# Surrogate-model predictions for known or invented materials (not first-principles results)

Calculations on cubic BMo12P10 [Fm-3m, No. 225] with ML-DFT-r2SCAN yield a daylight through a 10 nm film of 19.9 %. Calculations on orthorhombic La4AlSnO [Cmcm, No. 63] with ML-DFT-r2SCAN yield a daylight through a 10 nm film of 32.3 %.